Approximate values from a learned model (not simulated directly)

With ML-r2SCAN with hybrid band edges, we obtain for the a-Ti$_{0.9}$Ta$_{0.1}$O$_{2.05}$/SiGe insulator-semiconductor interface (remark: a learned potential made the glass; this method failed a lab check) an electron barrier of 0.5 eV.
Calculations on the a-Si$_2$Sm$_2$O$_7$/germanium insulator-semiconductor interface with ML-r2SCAN with hybrid band edges (remark: a learned potential made the glass; this method failed a lab check; 4f levels left out) yield an electron barrier of 3.4 eV.